Surrogate-model predictions

Crystal; System; Functional; Result
4H-SiC; nearest-neighbor pair of interstitial fluorine and aluminum substituting for carbon; ML-predicted HSE06; binding energy (positive if they attract) (Al_C(-1) + F_i(-1) → Al_C–F_i(-2)) 0.05 eV
baddeleyite-type HfO2; Mg_Hf-Be_i complex; estimated HSE06; binding energy (positive if they attract) (Mg_Hf(0) + Be_i(+2) → Mg_Hf–Be_i(+2)) 0.6 eV
wurtzite ZnO; complex of substitutional silicon on the oxygen sublattice and a copper atom at an interstitial site; estimated HSE06; defect-pair binding energy for Si_O(0) + Cu_i(+1) → Si_O–Cu_i(+1) 0.58 eV
monoclinic ZrO2; vanadium interstitial migration, neutral charge state; ML-predicted r2SCAN; migration barrier 2.49 eV